Estimated by a model fitted to DFT

β-Si3N4, P_{Si}-S_{N} pair by surrogate hybrid DFT (HSE06) -> binding energy of the complex for neutral pair from neutral constituents (energy released on pairing) 3.66 eV
alpha-Al2O3 [R-3c, rhombohedral], Mg_{Al}-Ni_{Al} pair by ML-predicted hybrid DFT (HSE06) (remark: shallow levels aren't counted) -> (1+/0) donor level above the valence band 0.67 eV
2H-MoS2 [P63/mmc], Cl on S's site next to Mo on S's site by ML-predicted hybrid DFT (HSE06) -> binding energy of the complex for Cl_{S}^1+ + Mo_{S}^1+ -> (Cl_{S}-Mo_{S})^2+ (energy released on pairing) -0.31 eV
InP, vacancy-assisted diffusion of substitutional K on In sites, 5- charge state by surrogate DFT (r2SCAN) -> migration barrier 2.02 eV
ZnO, interstitial Ti diffusion, neutral charge state by surrogate DFT (r2SCAN) -> migration barrier 1.18 eV
monoclinic ordered Hf0.5Zr0.5O2 [Pc, monoclinic], Mg_{Hf}-N_{i} pair, an ordered alloy by surrogate hybrid DFT (HSE06) -> binding energy of the complex for Mg_{Hf}^2- + N_{i}^1- -> (Mg_{Hf}-N_{i})^3- (energy released on pairing) -0.14 eV
monoclinic Ga2O3, Ti_{Ga}-Li_{i} pair by ML-hybrid DFT (HSE06) -> binding energy of the complex for Ti_{Ga}^1+ + Li_{i}^1+ -> (Ti_{Ga}-Li_{i})^2+ (energy released on pairing) -0.38 eV
4H-SiC [P63mc], Nb on Si's site next to a vacancy of Si by ML-hybrid DFT (HSE06) (remark: shallow levels aren't counted) -> (0/1-) acceptor level above the valence band 1.62 eV
MgO [Fm-3m], B on Mg's site next to Ca on Mg's site by ML-predicted hybrid DFT (HSE06) -> binding energy of the complex for B_{Mg}^1+ + Ca_{Mg}^0 -> (B_{Mg}-Ca_{Mg})^1+ (energy released on pairing) 0.41 eV
rutile TiO2 [P4_2/mnm, tetragonal], S_{O}-Zr_{Ti} pair by ML-estimated hybrid DFT (HSE06) (remark: shallow levels aren't counted) -> (8+/6+) transition level above the valence band 0.6 eV
tetragonal ordered In0.5Ga0.5As [P-4m2, tetragonal], interstitial B diffusion, ordered zinc-blende, 3+ charge state by ML-estimated DFT (r2SCAN) -> migration barrier 1.2 eV
monoclinic ZrO2 [P21/c], F on O's site next to In on Zr's site by surrogate hybrid DFT (HSE06) -> binding energy of the complex for Fermi level at the host's own trapped hole's level (energy released on pairing) -0.01 eV